Output of a DFT surrogate for possibly hypothetical materials (not first-principles results):

| Formula | Symmetry | Case | Method | Remark | Transition level above valence band (0/-1) [eV] |
|---|---|---|---|---|---|
| ZnS | P63mc | Li on Zn's site | ML-r²SCAN with HSE06 band edges | further charges may be stable | 0.28 |